Estimated by a model fitted to DFT

| compound | symmetry | system | theory | remark | result |
|---|---|---|---|---|---|
| wurtzite AlN | - | Y–Mn defect pair (Y_{Al}–Mn_{Al}) | surrogate hybrid DFT (HSE06) | - | binding energy of the complex (positive means attraction) for neutral defects 0.21 eV |
| ZnS | F-43m | As migration by the interstitial mechanism, zinc-blende, charge +1 | ML-predicted DFT (r2SCAN) | - | migration barrier 0.83 eV |
| polar orthorhombic HfO2 | Pca21 | Cu–Si defect pair (Cu_{i}–Si_{O}) | ML-estimated hybrid DFT (HSE06) | shallow levels aren't counted | (+5/+3) thermodynamic transition level above the valence band edge 2.61 eV |
| β-Ga2O3 | - | Li–Mn defect pair (Li_{i}–Mn_{Ga}) | ML-predicted hybrid DFT (HSE06) | - | binding energy of the complex (positive means attraction) for Fermi level at the conduction band minimum 0.55 eV |
| zinc-blende SiGe | F-43m | Ga on Ge's site next to interstitial Cr, an ordered alloy | surrogate hybrid DFT (HSE06) | - | binding energy of the complex (positive means attraction) for Ga_{Ge}^-1 + Cr_{i}^+1 ⇌ (Ga_{Ge}-Cr_{i})^0 0.55 eV |
| InGaZnO4 | P2/m | vacancy–Sr defect pair (V_{Ga}–Sr_{Ga}), ordered alloy structure | ML-hybrid DFT (HSE06) | - | binding energy of the complex (positive means attraction) for Sr_{Ga}^-1 + V_{Ga}^-3 ⇌ (Sr_{Ga}-V_{Ga})^-4 -0.59 eV |
| alpha-quartz SiO2 | - | Sr–Sn defect pair (Sr_{Si}–Sn_{Si}) | surrogate hybrid DFT (HSE06) | - | binding energy of the complex (positive means attraction) for Sn_{Si}^0 + Sr_{Si}^-2 ⇌ (Sn_{Si}-Sr_{Si})^-2 0.04 eV |
| LiTaO3 | R3c | Ga migration by the interstitial mechanism, rhombohedral, charge +1 | surrogate DFT (r2SCAN) | - | migration barrier 1.23 eV |